Machine-learning estimates, not calculations

crystal; theory; remark; work of separation W_sep [J m-2]
cubic ScPt3(111)/orthorhombic SrZnO2(001); ML-r2SCAN+rVV10; this method failed a lab check: work of separation; 2
rhombohedral MgPdF6(0001)/orthorhombic RuGa2(010); ML-r2SCAN+rVV10; -; 3.7